Rough figures, taken from calculations and perturbed at random.

Approximate DFT-HSE06 association energy for neutral pair from neutral constituents (positive = bound) for C on O's site next to interstitial Li in monoclinic HfO2 (P21/c): about 2.87 eV.
Question: For N on P's site next to interstitial H in zinc-blende InP (F-43m), what is the association energy for neutral pair from neutral constituents (positive = bound) in approximate DFT-HSE06? Answer: 1.36 eV.
For reference, the approximate DFT-HSE06 highest transition-state energy among solute hops for the chlorine–vacancy pair moving on the tellurium sublattice in zincblende cadmium telluride (q = +3) (remark: The guest and the vacancy have formal charges of one sign, so they may repel, and be kept together only by the definition; The lowest form's or the saddle's largest moves, in the smaller cell and then in HSE06, add up to over 0.8 Å, so HSE06's value is less sure) is about 0.1 eV.
The predicted donor ionization energy (+/0) for Ca on Y's site next to interstitial H in cubic Y2O3 (Ia-3), using approximate DFT-HSE06, is about 5.57 eV.
Approximate DFT-r2SCAN predicts the interface segregation energy with respect to a bulk-like site in Si0.5Ge0.5 for the Si0.5Ge0.5/Si(111) heterostructure with an interfacial Ge or Si atom replaced by Tl (at a coverage of 0.65 × 10¹⁴ atoms cm⁻²) (remark: the alloy is an ordered stand-in) to be 0.04 eV.
In approximate r²SCAN+rVV10 with HSE06 band edges, the valence band step from BN to BaMg2P2 associated with BaMg2P2(0001) on top of hexagonal BN(0001) is about 2.77 eV.
What does approximate DFT-r2SCAN give for the site energy w.r.t. the main interface site (substitutional, 1st Ge atomic layer) of interstitial Cu at the Ge/Si0.25Ge0.75(001) interface (at a coverage of 1.59 × 10¹⁴ atoms cm⁻²) (remark: another sort of site lies lower; the alloy is an ordered stand-in)? about -0.51 eV.
If approximate HSE06 + SOC is used for the Ga-on-Si defect in atomic layer 3 (site 3, next to 4 Si atoms) of the Si/amorphous Ni0.50Si0.50 junction, sample 4, the resulting dopant segregation energy referenced to the bulk is about -0.3 eV.
